Estimated by a model fitted to DFT

zircon-type ZrSiO$_{4}$, pair made of Sc incorporated on the Si sublattice and Se incorporated on the O sublattice
functional: ML-estimated hybrid DFT (HSE06)
association energy for Sc$_{\mathrm{Si}}^{1+}$ + Se$_{\mathrm{O}}^{3+}$ -> (Sc$_{\mathrm{Si}}$-Se$_{\mathrm{O}}$)$^{4+}$ (energy released on pairing): 2.74 eV

hexagonal La$_{2}$O$_{3}$ (P$\bar{3}$m1), pair made of B incorporated on the La sublattice and Y incorporated on the La sublattice
functional: surrogate hybrid DFT (HSE06)
association energy for B$_{\mathrm{La}}^{1+}$ + Y$_{\mathrm{La}}^{0}$ -> (B$_{\mathrm{La}}$-Y$_{\mathrm{La}}$)$^{1+}$ (energy released on pairing): 0.17 eV

c-In$_{2}$O$_{3}$, pair made of I incorporated on the O sublattice and N incorporated on the O sublattice
functional: estimated hybrid DFT (HSE06)
association energy for neutral pair from neutral constituents (energy released on pairing): 1.38 eV

InP, pair made of B incorporated on the In sublattice and a vacancy on the In sublattice
functional: ML-hybrid DFT (HSE06)
association energy for B$_{\mathrm{In}}^{0}$ + V$_{\mathrm{In}}^{1-}$ -> (B$_{\mathrm{In}}$-V$_{\mathrm{In}}$)$^{1-}$ (energy released on pairing): 0.2 eV

α-Al$_{2}$O$_{3}$ (R$\bar{3}$c), pair made of Sn incorporated on the Al sublattice and Y incorporated on the Al sublattice
functional: estimated hybrid DFT (HSE06)
association energy for Sn$_{\mathrm{Al}}^{1-}$ + Y$_{\mathrm{Al}}^{0}$ -> (Sn$_{\mathrm{Al}}$-Y$_{\mathrm{Al}}$)$^{1-}$ (energy released on pairing): 0.31 eV

monoclinic ZrO$_{2}$ (P2$_{1}$/c), pair made of C incorporated on the O sublattice and an interstitial Na atom
functional: ML-predicted hybrid DFT (HSE06)
association energy for C$_{\mathrm{O}}^{6+}$ + Na$_{\mathrm{i}}^{1+}$ -> (C$_{\mathrm{O}}$-Na$_{\mathrm{i}}$)$^{7+}$ (energy released on pairing): -0.64 eV

diamond cubic Si (Fd-3m), B on Si's site next to interstitial Cl
functional: ML-estimated hybrid DFT (HSE06)
association energy for neutral pair from neutral constituents (energy released on pairing): 1.84 eV

AlAs, pair made of B incorporated on the Al sublattice and S incorporated on the As sublattice
functional: ML-predicted hybrid DFT (HSE06)
association energy for B$_{\mathrm{Al}}^{0}$ + S$_{\mathrm{As}}^{1+}$ + e⁻ -> (B$_{\mathrm{Al}}$-S$_{\mathrm{As}}$)$^{0}$ (energy released on pairing): -0.07 eV